Estimates, from a fitted model

Columns: ML-estimated Debye temperature [K]; ML-estimated bulk modulus B [gigapascals]; ML-estimated formation enthalpy [eV/atom]; ML-estimated room-temperature thermal conductivity [W m⁻¹ K⁻¹]; ML-estimated modulus of rigidity [GPa]
EuP₁₂Os₄ is 466 181 -0.63 7.1 102
GaFeP (gallium iron phosphide) is 476 133 -0.48 6.7 85
Mn₀.₂₉Ti₀.₇₁ intermetallic is 422 126 -0.13 10.1 57
LaCo₂GeP is 371 115 -0.8 14.0 65
YSi₂B₂ is 582 132 -0.53 46.5 83
RhPtRu intermetallic is 408 281 -0.01 84 142
Zr₂Mn intermetallic (I4/mcm) is 257 99 -0.13 10.1 26.4
LaAlIn₅ intermetallic is 209 56 -0.35 30.5 25.6
Nd₃Ge₄P₄ is 339 86 -0.9 11.3 48.2
CNi₂ is 448 218 0.07 26.5 72
Pt(Al₂Fe)₄ intermetallic is 484 139 -0.42 10.4 77
BeSnSb₂ (beryllium tin antimonide) is 275 55 -0.01 8.5 30.7
Ti10Ag3H10 is 441 125 -0.35 17.5 49.0
Sr₂NdTeO₆ (P2₁/c) is 424 129 -2.8 1.92 60
Fe0.84Ga1.16 (Pm-3m) is 365 129 -0.18 2.67 59
LuRu2.8Si0.2C is 362 235 -0.42 15.1 106
Ce3In4Pt3 is 199 91 -0.9 6.8 35.1
Sr₂DyIrO₆ (strontium dysprosium iridium oxide) is 396 156 -2.6 2.53 55
La₃Zn₁₁ intermetallic is 267 65 -0.34 16.6 31.0
SrO₁₃ (strontium oxide) (Fm3̄c) is 241 16.8 -0.35 1.22 8.7
FeGaS is 348 78 -0.60 5.2 47.9
SiO1.28S0.72 is 417 28.7 -2.3 7.8 25.5
YSBr is 209 24.6 -2.3 2.85 15.5
In₂Rh₁₅Se₁₅ (indium rhodium selenide) is 271 126 -0.40 3.92 44.1